Estimates from a network trained on simulations for materials that may not exist (not calculations).

- AgPH2S4 (P1), (101) surface: ML-r2SCAN γ_surf 0.1 J m-2
- FrK3Tl2Br6 (P321, trigonal): ML-HSE06 estimated band gap 4.4 eV
- Sr7H12Br2 (P-6, hexagonal), (0001)-oriented surface: ML-r2SCAN γ_surf 0.5 J m-2
- monolayer InSe on VTe2: ML-r2SCAN+rVV10 unrelaxed work of adhesion 0.2 J m-2
- K4AgPu3O12 (C2/m, monoclinic): ML-HSE06 electronic contribution to the dielectric constant 4.7
- Fd-3m YIr2(111) on P42/nmc HfO2(100): ML-r2SCAN+rVV10 with HSE06 band edges (remark: this method failed a lab check) E_c − E_F at the interface 2.2 eV
- Pd4Hf (R-3m, rhombohedral): ML-r2SCAN E_form -0.7 eV/atom
- crystalline CuIr/a-ZrO2: ML-r2SCAN (remark: a learned potential made the glass) unrelaxed W_sep 1.4 J m-2
- RbNa2P3O9 (C2): ML-r2SCAN electronic contribution to the dielectric constant 2.2
- MgMnF4 (P-1): ML-HSE06 electronic contribution to the dielectric constant 2.1
- Ti7Ta8ScC16 (P-1, triclinic), (-311)-oriented surface: ML-r2SCAN work function Φ 3.6 eV
- Ag(111)/YF3(001) interface: ML-r2SCAN+rVV10 with HSE06 band edges E_c − E_F at the interface 4.5 eV
- Ir2Ti3Si4 (P21/c, monoclinic): ML-r2SCAN shear modulus 101 GPa
- P3121 Te(10-10) on F-43m ZnTe(100): ML-r2SCAN+rVV10 (remark: this method failed a lab check) work of separation W_sep 0.3 J m-2
- Hf9Ta4Ni (P63/mmc): ML-r2SCAN K_0 132 GPa
- a-Zn0.81In0.07Al0.07Sn0.05O1.12: ML-r2SCAN (remark: a learned potential made the glass) ε_s 13